{"compound": "tetragonal Ca2Au7Pt", "space_group": "P-4m2, no. 115", "method": "ML-r2SCAN", "resistivity times mean free path along worst axis [×10⁻¹⁶ Ω m²]": 23}
{"compound": "tetragonal Ca3Fe2Ru", "space_group": "P4/mmm, no. 123", "method": "ML-r2SCAN", "resistivity times mean free path along worst axis [×10⁻¹⁶ Ω m²]": 53}
{"compound": "tetragonal YIr2PdC", "space_group": "P4/mmm, no. 123", "method": "ML-r2SCAN", "resistivity times mean free path along worst axis [×10⁻¹⁶ Ω m²]": 18}
{"compound": "orthorhombic Y4NbZn", "space_group": "Cmmm, no. 65", "method": "ML-r2SCAN", "resistivity times mean free path along worst axis [×10⁻¹⁶ Ω m²]": 35}
{"compound": "trigonal Mn2Al25Cr3Rh5", "space_group": "P3m1, no. 156", "method": "ML-r2SCAN", "resistivity times mean free path along worst axis [×10⁻¹⁶ Ω m²]": 93}
{"compound": "monoclinic La6Al3Au2C2", "space_group": "P21/m, no. 11", "method": "ML-r2SCAN", "resistivity times mean free path along worst axis [×10⁻¹⁶ Ω m²]": 66}
{"compound": "monoclinic Ca8Al2Si", "space_group": "C2/m, no. 12", "method": "ML-r2SCAN", "resistivity times mean free path along worst axis [×10⁻¹⁶ Ω m²]": 70}
{"compound": "monoclinic V4W2Al3B3", "space_group": "C2/c, no. 15", "method": "ML-r2SCAN", "resistivity times mean free path along worst axis [×10⁻¹⁶ Ω m²]": 27}
{"compound": "rhombohedral BaY2Ir9", "space_group": "R-3m, no. 166", "method": "ML-r2SCAN", "resistivity times mean free path along worst axis [×10⁻¹⁶ Ω m²]": 18}
{"compound": "monoclinic MgZnSb", "space_group": "C2/m, no. 12", "method": "ML-r2SCAN", "resistivity times mean free path along worst axis [×10⁻¹⁶ Ω m²]": 137}
{"compound": "HfMoAs2", "space_group": "P-3m1", "method": "ML-r2SCAN", "resistivity times mean free path along worst axis [×10⁻¹⁶ Ω m²]": 29}
{"compound": "Sr2Au4SbGe3", "space_group": "P-4m2", "method": "ML-r2SCAN", "resistivity times mean free path along worst axis [×10⁻¹⁶ Ω m²]": 30}
{"compound": "monoclinic Y6SnSi2Se3", "space_group": "C2/m, no. 12", "method": "ML-r2SCAN", "resistivity times mean free path along worst axis [×10⁻¹⁶ Ω m²]": 75}
{"compound": "hexagonal Cr4GaC2Al", "space_group": "P-6m2, no. 187", "method": "ML-r2SCAN", "resistivity times mean free path along worst axis [×10⁻¹⁶ Ω m²]": 90}
{"compound": "Hf3Mn2Al4", "space_group": "C2/m", "method": "ML-r2SCAN", "resistivity times mean free path along worst axis [×10⁻¹⁶ Ω m²]": 41}
{"compound": "tetragonal CuMg2SnSe4", "space_group": "I-42m, no. 121", "method": "ML-r²SCAN+rVV10", "resistivity times mean free path along worst axis [×10⁻¹⁶ Ω m²]": 154}
{"compound": "orthorhombic Y5Ga2Se2", "space_group": "Cmce, no. 64", "method": "ML-r2SCAN", "resistivity times mean free path along worst axis [×10⁻¹⁶ Ω m²]": 53}
{"compound": "orthorhombic TiRhSe5", "space_group": "Cmcm, no. 63", "method": "ML-r²SCAN+rVV10", "resistivity times mean free path along worst axis [×10⁻¹⁶ Ω m²]": 217}
{"compound": "orthorhombic In3GaFe7Ni", "space_group": "Fmmm, no. 69", "method": "ML-r2SCAN", "resistivity times mean free path along worst axis [×10⁻¹⁶ Ω m²]": 18}
{"compound": "MnTa4S8", "space_group": "P63/mmc", "method": "ML-r2SCAN", "resistivity times mean free path along worst axis [×10⁻¹⁶ Ω m²]": 109}
{"compound": "monoclinic Sc4CuPd", "space_group": "Cm, no. 8", "method": "ML-r2SCAN", "resistivity times mean free path along worst axis [×10⁻¹⁶ Ω m²]": 44}
{"compound": "monoclinic Sc4AsC2S", "space_group": "P2/m, no. 10", "method": "ML-r2SCAN", "resistivity times mean free path along worst axis [×10⁻¹⁶ Ω m²]": 90}
{"compound": "CaMn2Zn", "space_group": "P1", "method": "ML-r2SCAN", "resistivity times mean free path along worst axis [×10⁻¹⁶ Ω m²]": 69}
{"compound": "monoclinic ScGaAu4", "space_group": "C2/m, no. 12", "method": "ML-r2SCAN", "resistivity times mean free path along worst axis [×10⁻¹⁶ Ω m²]": 19}